P18Sb17Te24W41 glass was studied in ML-r²SCAN+rVV10 (remark: a learned potential made the glass), where its Young's modulus equals 68 GPa.
ZrO2-GeO2-SrO glass (27 mol% GeO2 and 11 mol% SrO, balance ZrO2) was studied in ML-r²SCAN+rVV10 (remark: a learned potential made the glass), where its Young's modulus equals 106 GPa.
Within ML-r²SCAN+rVV10, H44Ni56 glass (density 2.240 g/cm³) (remark: a learned potential made the glass) is found to have a Young's modulus of 143 GPa.
Within ML-r2SCAN meta-GGA, amorphous Co71B24Sc5 (remark: a learned potential made the glass; the modulus is about 15% above a fully relaxed glass's) is found to have a Young's modulus of 179 GPa.
Within ML-r²SCAN+rVV10, S35Se65 glass (remark: a learned potential made the glass) is found to have a Young's modulus of 10.6 GPa.
amorphous Y47Sr36Al17 oxide was studied in ML-r²SCAN+rVV10 (remark: a learned potential made the glass), where its Young's modulus equals 82 GPa.
Within ML-r²SCAN+rVV10, Bi2O3-P2O5 glass (41 mol% P2O5, balance Bi2O3) (remark: a learned potential made the glass) is found to have a Young's modulus of 48.9 GPa.
Within ML-r²SCAN+rVV10, B0.47H0.33N0.2 glass (density 1.966 g/cm³) (remark: a learned potential made the glass) is found to have a Young's modulus of 168 GPa.
Al33Hf67 glass (density 2.376 g/cm³) was studied in ML-r²SCAN+rVV10 (remark: a learned potential made the glass), where its Young's modulus equals 117 GPa.
Si0.54Al0.34Hf0.12OxNy glass (N/(N+O) = 0.1) was studied in ML-r²SCAN+rVV10 (remark: a learned potential made the glass), where its Young's modulus equals 107 GPa.
amorphous H64Ta13C6B17 was studied in ML-r2SCAN meta-GGA (remark: a learned potential made the glass; the modulus is about 15% above a fully relaxed glass's), where its Young's modulus equals 103 GPa.
Zr0.76Y0.15La0.09O1.88 glass was studied in ML-r²SCAN+rVV10 (remark: a learned potential made the glass), where its Young's modulus equals 129 GPa.
amorphous Al47Hf43Ba10 oxide was studied in ML-r²SCAN+rVV10 (remark: a learned potential made the glass), where its Young's modulus equals 126 GPa.
Si0.66Ca0.34OxNy glass (N/(N+O) = 0.6) was studied in ML-r²SCAN+rVV10 (remark: a learned potential made the glass), where its Young's modulus equals 128 GPa.
Within ML-r²SCAN+rVV10, Na2O/TiO2-doped SiO2 glass (15.6 mol% Na2O and 3.5 mol% TiO2) (remark: a learned potential made the glass) is found to have a Young's modulus of 55 GPa.
Within ML-r²SCAN+rVV10, Mg0.81Si0.19O1.19 glass (remark: a learned potential made the glass) is found to have a Young's modulus of 119 GPa.
amorphous Al58La42 oxide was studied in ML-r²SCAN+rVV10 (remark: a learned potential made the glass), where its Young's modulus equals 98 GPa.
Within ML-r²SCAN+rVV10, SiO2/In2O3-doped SnO2 glass (15.1 mol% SiO2 and 8.1 mol% In2O3) (remark: a learned potential made the glass) is found to have a Young's modulus of 114 GPa.
Within ML-r²SCAN+rVV10, Ge12Sb24Se44Te20 glass (remark: a learned potential made the glass) is found to have a Young's modulus of 18.0 GPa.
Within ML-r²SCAN+rVV10, ZrO2-Al2O3-Bi2O3 glass (20.8 mol% Al2O3 and 9.1 mol% Bi2O3, balance ZrO2) (remark: a learned potential made the glass) is found to have a Young's modulus of 124 GPa.
Within ML-r²SCAN+rVV10, Ge28S54Sb18 glass (remark: a learned potential made the glass) is found to have a Young's modulus of 24.8 GPa.
amorphous W52Si20P14N14 was studied in ML-r2SCAN meta-GGA (remark: a learned potential made the glass; the modulus is about 15% above a fully relaxed glass's), where its Young's modulus equals 201 GPa.
La2O3-HfO2-SrO glass (35.8 mol% SrO and 23.5 mol% La2O3, balance HfO2) was studied in ML-r²SCAN+rVV10 (remark: a learned potential made the glass), where its Young's modulus equals 82 GPa.
SiO2-La2O3-K2O-MgO glass (20.5 mol% La2O3, 5 mol% MgO and 3.7 mol% K2O, balance SiO2) was studied in ML-r²SCAN+rVV10 (remark: a learned potential made the glass), where its Young's modulus equals 69 GPa.